Co2Mn3Se8 has an ML-estimated formation enthalpy that is -0.52 eV/at..

"Nd2Ga3","ML-estimated formation enthalpy","-0.71 eV/atom"

Importantly, the ML-estimated enthalpy of formation of CaRu2 is -0.24 eV/atom.

The room-temperature ML-estimated formation energy of Cd0.93Mg0.07 is -0.02 eV/atom.